Compound	Space group	Case	Functional	Remark	Result
RbNa₈CoAgO₃	I4mm	-	ML-r2SCAN meta-GGA	-	estimated bandgap energy 0.0 eV
Mg3Ga4Ge2P6	Pbam	(110) surface, from the bulk band edges	ML-HSE06 hybrid DFT	-	IP 4.6 eV
Sr₃ScAlIr₂O₁₀	R-3	Sc vacancy hopping, ion charge: 3, path: the easiest	ML-r2SCAN on a learned potential's paths	-	migration energy barrier 2.5 eV
AlF₃(11−20) (rhombohedral trifluoride type)–Pb(001) interface	-	-	ML-r2SCAN+rVV10 with HSE06 band edges	-	n-SBH 1.2 eV
(031)-oriented SrAg₂GaGe surface	Imm2	-	ML-r2SCAN meta-GGA	-	surface energy σ 0.8 J/m^2
Ni₂Si on diamond(111)	-	-	ML-r2SCAN meta-GGA	-	interfacial energy γ 3.5 J/m^2
TmCu₃I₆	P-31m	H interstitial (Hᵢ)	an ML model of the study of a defect (r2SCAN+rVV10, against HSE06's band edges)	further charges may be stable	energy of formation of the defect with the Fermi energy at the gap centre, in the growth limit that favours it 1.3 eV
amorphous La51Hf42Te5Pb2 oxide	-	-	ML-r2SCAN+rVV10	a learned potential made the glass	formation energy per atom -3.6 eV/atom
NaSbO3/CaTiO3 on LaGaO3(001)	-	-	an ML model of a dielectric-dependent hybrid + spin-orbit coupling	this method failed a lab check	valence band offset of NaSbO₃ with respect to CaTiO₃ -0.9 eV
FrWO₃F	P-6	-	ML-DD-r2SCANH with spin-orbit coupling	-	estimated bandgap energy 6.3 eV
V2Co3Ga3	Immm	Ga and Co on each other's sites, charge: 0	ML-r2SCAN meta-GGA	-	formation energy of a pair of neighbouring anti-site defects 0.7 eV
AlₓGa₁₋ₓAs (x = 0.1875)/GaAs, coherently strained to (110)-oriented Ge	-	-	ML-HSE06 + spin-orbit coupling	this method failed a lab check	conduction band offset of GaAs with respect to Al₀.₁₈₇₅Ga₀.₈₁₂₅As -0.1 eV
Li₉Nb₃S₈O₄	P4/mmm	S vacancy defect (v_S)	ML-DD-RSH-CAM	further charges may be stable	(+1/0) level relative to the valence band maximum 2.6 eV
BaIn₂Se₄	I422	Ba on the Se site (Ba_Se)	ML-r2SCAN with HSE06 band edges	further charges may be stable	(0/−1) level relative to the valence band maximum 2.5 eV
Ba₃Er₂Zr₂Si₁₆N₂₈	Cmm2	-	ML-r2SCAN meta-GGA	-	enthalpy of formation -1.4 eV/atom
(201)-oriented ScPd₅Se surface	P4/mmm	-	ML-r2SCAN+rVV10	-	surface energy σ 1.4 J/m^2
CdHf₄N₃	P6₃/mmc	-	ML-r2SCAN meta-GGA	-	electrical resistivity at 300 K 47 uOhm cm
Ag₃PtCl₇	Cm	-	ML-r2SCAN+rVV10	-	estimated bandgap energy 1.1 eV
I41/amd YSi2(001) on Pm-3m LaZn(111)	-	-	ML-r2SCAN+rVV10	this method failed a lab check	work per unit area to separate the interface into two free surfaces 2.6 J/m^2
Hf5Mg7Zn7Cu7Re24Ni7	R3	-	ML-PBEsol + spin-orbit coupling	-	electrical resistivity at 300 K 108 uOhm cm
81.1SiO₂-5.3B₂O₃-8.4TiO₂-5.3BaO glass (mol%)	-	-	ML-r2SCAN+rVV10	a learned potential made the glass	modulus of elasticity 55 GPa
K2Pd3S4	P213, #198	substitutional Tm on the Pd site	ML-DD-RSH-CAM	further charges may be stable; 4f levels left out	(+1/0) level relative to the valence band maximum 1.8 eV
(100)-oriented Lu₂TiNbO₃N₃ surface	P2₁	-	ML-r2SCAN meta-GGA	-	IP 5.5 eV
(001)-oriented Al₁₄P₈Te₉ surface	P2₁	-	ML-r2SCAN meta-GGA	-	surface energy σ 0.5 J/m^2
Sr₇O₆	I4/mmm	-	ML-optB86b-vdW	-	estimated bandgap energy 0.0 eV
(001)-oriented Ru₃GaAs₂ surface	I4mm	-	ML-r2SCAN+rVV10	-	work function 4.8 eV
AlGa₂Sb₃	Cc	native Ga interstitial (Gaᵢ), optimal growth conditions for forming the defect	ML-r2SCAN+rVV10 with HSE06 band edges	further charges may be stable	defect formation energy E^f for a mid-gap Fermi level 1.9 eV
Hg(NO₃)₂	Pa-3	-	ML-r2SCAN meta-GGA	-	estimated bandgap energy 2.8 eV
LaTaOF₆	P2₁	-	ML-r2SCAN meta-GGA	-	effective mass of a hole (m*h) 17 m_e
Co4GaGe3	R3	-	ML-r2SCAN meta-GGA	-	estimated bandgap energy 0.0 eV
a-As₂₆B₂₁Sb₅₃	-	-	ML-r2SCAN+rVV10	a learned potential made the glass	mass density (ρ) 5.4 g/cm³
Cu16MnB15S32	P-4	(110) surface	ML-RPBE	-	adsorption energy of CO calculated with the RPBE functional -0.7 eV